Crystal	Symmetry	Theory	Result
ZnO(000-1)–CaMg2 interface	-	ML-r2SCAN meta-GGA	interfacial energy γ -6.2 J/m²
Rb4HgBi2	No. 166	ML-HSE06 hybrid DFT	estimated band-gap energy 0.9 eV
(10-11)-oriented Dy2Fe15V2 surface	No. 166	ML-r2SCAN meta-GGA	work function Φ 3.7 eV
CuNiCoSnS4	No. 72	ML-r²SCAN+rVV10	Drude plasma frequency 0.8 eV